Learned estimates of DFT results (not calculations).

crystal, symmetry, theory, result
As5MnCu4O15, P1, ML-r²SCAN+U, effective mass of holes 9.2 mₑ
C9H21CuIN3, No. 2, "ML-r²SCAN, averaged at 300 K, over all directions", ⟨m_h*⟩ 15.9 mₑ
NaV2AsO8, No. 147, ML-r²SCAN, effective mass of holes 4.2 mₑ
Ca5(PO4)3F, No. 176, ML-r²SCAN, effective mass of holes 9.0 mₑ
Rb7Pr2Mg9Te4Br23, No. 38, ML-r²SCAN+rVV10, effective mass of holes 1.60 mₑ
AcBiO3, No. 11, "ML-r²SCAN+rVV10, averaged at 300 K", ⟨m_h*⟩ 1.94 mₑ
CuYSnSe4, No. 82, ML-r²SCAN+rVV10, effective mass of holes 1.19 mₑ
Nb3Br8, P-3m1, ML-r²SCAN+rVV10, effective mass of holes 6.3 mₑ
Zn(ClO4)2, No. 14, ML-r²SCAN, effective mass of holes 6.1 mₑ
C9H14N2O2, No. 2, ML-r²SCAN+rVV10, effective mass of holes 8.9 mₑ
CaYAuTe3, No. 11, ML-r²SCAN+rVV10, effective mass of holes 0.46 mₑ
C15H17ClN2O, No. 2, ML-r²SCAN+rVV10, effective mass of holes 9.9 mₑ
TiP2CdO6, No. 146, ML-r²SCAN, effective mass of holes 2.66 mₑ
Tl7In3Ge2Te10, No. 2, "ML-r²SCAN, averaged at 300 K, over all directions", ⟨m_h*⟩ 0.64 mₑ
KAgHgS2, P2/c, ML-r²SCAN+rVV10, effective mass of holes 1.03 mₑ
RbSrSc2Br8, No. 2, ML-r²SCAN+U+rVV10, effective mass of holes 12.2 mₑ